Output of a DFT surrogate for known or invented materials.

ML-DFT (r2SCAN) run on (02-21)-oriented trigonal Co3Hf6Ge5As10 surface in P3 finished: γ_surf = 1.22 J/m^2
ML-r2SCAN+rVV10 run on (100)-oriented tetragonal Rb2SI4 surface in I4/mmm finished: γ_surf = 0.18 J/m^2
ML-DFT (r2SCAN) run on (20-1)-oriented monoclinic Au11Mn3 surface in C2/m finished: γ_surf = 1.08 J/m^2
ML-r2SCAN+rVV10 run on (010)-oriented monoclinic Li3GeTeSe2 surface in P21/c finished: γ_surf = 0.34 J/m^2
ML-DFT (PBEsol) run on ZrHf3Be4Ge4 in P-3m1, (01-14) surface finished: γ_surf = 1.88 J/m^2
ML-DFT (r2SCAN) run on (0001)-oriented rhombohedral AmRa2SbO6 surface in R-3m finished: γ_surf = 0.87 J/m^2
ML-DFT (r2SCAN) run on (10-17)-oriented rhombohedral CaSiB2O6 surface in R-3 finished: γ_surf = 0.90 J/m^2
ML-DFT (r2SCAN) run on (001)-oriented triclinic La2Sr3Ge2B3PO13 surface in P-1 finished: γ_surf = 0.79 J/m^2
ML-DFT (r2SCAN) run on (104)-oriented tetragonal Cd3AgPd4 surface in P4/mmm finished: γ_surf = 1.13 J/m^2
ML-DFT (r2SCAN) run on Ag2PbHgO4 in I-4, (100) surface finished: γ_surf = 0.46 J/m^2
ML-DFT (r2SCAN) run on (101)-oriented triclinic ScLuN2 surface in P1 finished: γ_surf = 1.45 J/m^2
ML-DFT (r2SCAN) run on Ag2CdSnSe2S2 in Pc, (110) surface finished: γ_surf = 0.29 J/m^2